Crystal	Symmetry	Case	Functional	Remark	Result
YGaTiO5	Pbam, #55	(0 4 1) facet	ML-r²SCAN	-	E_surf 1.17 J/m2
La6Ta5Nb3In3Ni6	R-3m, #166	-	ML-PBEsol	-	electron-phonon resistivity at 300 K 145 μΩ·cm
Sr3Ca5Al6Ni10	Cmcm, #63	-	ML-r²SCAN	-	enthalpy of formation -0.32 eV per atom
Hf (hafnium metal)	P63/mmc, #194	Ag at infinite dilution	ML-r²SCAN	-	solution energy relative to the elemental solute 0.45 eV
Sb2InS	R-3m, #166	-	ML-r²SCAN+rVV10	-	shear elastic modulus 19.3 GPa
Cu3Tc in contact with a-SiO2	-	-	ML-r²SCAN	a learned potential made the glass; this method failed a lab check	effective metal work function 4.05 eV
Ba2SrSbPt2	P4mm, #99	-	ML-r²SCAN	-	bulk elastic modulus 41.0 GPa
a-Y0.59Hf0.36La0.05O0.332N0.898	-	-	ML-r²SCAN with HSE06's shift	a learned potential made the glass; this method failed a lab check	estimated Tauc band gap 2.87 eV
CdSc2Te4	Fd-3m, #227	(1 1 0) facet, from the bulk band edges	ML-HSE06	-	ionization potential 5.45 eV
Al0.4375Ga0.5625As/Hg0.25Mg0.75S heterojunction, strained to In0.625Ga0.375P (001)	-	-	ML-HSE06 + SOC	this method failed a lab check	valence-band offset (Al0.4375Ga0.5625As minus Hg0.25Mg0.75S) 1.60 eV
Tl2Pb2O3	I213, #199	-	ML-r²SCAN+rVV10	without LO-TO splitting	highest optical phonon frequency at Γ 495 1/cm
CaGeSeO6	P312, #149	-	ML-r²SCAN	-	low-frequency dielectric constant 9.6